Estimates, from a fitted model

ML-estimated highest phonon frequency [cm⁻¹]:
Ca4Ta2O9 (P-3c1) is 794
CoMoClO4 is 929
Ca₀.₇₁Eu₀.₂₉B₆ is 1284
ScOSe3 is 602
K₄CaMg₃B₃H₂₁ is 2203
FeSeO₃ is 823
Li₀.₇Ag₀.₃GaTe₂ is 334
GdAl is 256